Task: estimate the ML-DFT (r2SCAN) result for a dilute Sn solute in Ru (P63/mmc).
Answer: solution enthalpy referenced to the pure solute element 0.8 eV

Task: estimate the ML-r2SCAN+rVV10 result for In4Br7 (C2/c).
Answer: bulk modulus 15 GPa

Task: estimate the ML-DFT (r2SCAN) result for Ba₃Sc₂H₂S₅ (#139).
Answer: CBM effective mass 0.6 m0

Task: estimate the ML-DFT (r2SCAN) result for the (100) surface of Zr3Fe (C2/m).
Answer: electron work function 3.3 eV

Q: What does ML-DFT (r2SCAN) give for the lanthanum silver gallium germanide LaAg₂GaGe (#129)?
A: The estimated energy gap is 0.0 eV.

Q: What does ML-r2SCAN+rVV10 with HSE06 band edges give for a film of Ag(111) on SrO-terminated SrTiO₃(001)?
A: The n-SBH is 1.6 eV.

Task: estimate the ML-r2SCAN+rVV10 result for amorphous Sn65In25S10 oxide (remark: a learned potential made the glass).
Answer: modulus of elasticity 113 GPa

Q: What does ML-DFT (r2SCAN) give for amorphous Zr71N10H19 at 2.211 g/cm³ (remark: a learned potential made the glass)?
A: The static dielectric constant is 17.